Estimates, from a fitted model

Columns: ML-estimated coefficient of thermal conductivity [W/(cm K)]; ML-estimated Debye θ [K]; ML-estimated volume per atom V₀ [Å³]; ML-estimated formation enthalpy [eV atom⁻¹]
Hf8PdSe3S15 = 0.0352 226 22.6 -1.6
EuRbSe2 = 0.0165 180 31.1 -1.8
Sr0.285Eu0.665Cd2P2 = 0.0247 260 23.5 -0.72
KI0.97Cl0.03 = 0.0210 131 43.7 -1.7
PbS2 = 0.0146 206 23.6 -0.36
Zr1.12Rh0.3038Ir0.6762Sb0.9 = 0.063 289 20.3 -1.0
Bi2K3I6Cl3 = 0.00276 126 39.1 -1.1
Sn2Cd2AsBrO6 = 0.0159 273 16.31 -1.5
Na8SiP4 = 0.0164 340 23.1 -0.58
Fe3Nb3Mn3Te3As4 = 0.0310 238 18.23 -0.45
Hg3Zn6Lu2Se9S3 = 0.0085 203 24.0 -0.9
Te3MoO9 = 0.0157 282 14.28 -1.4
Te2Sn = 0.0166 153 31.5 -0.21
Si1.5Zr1.5N4 = 0.088 657 11.61 -1.5
P-62m Nb0.05Ta0.95N0.81O0.13 = 0.185 405 11.62 -1.3
P41212 Sb5Rh2F21 = 0.0090 223 15.15 -2.2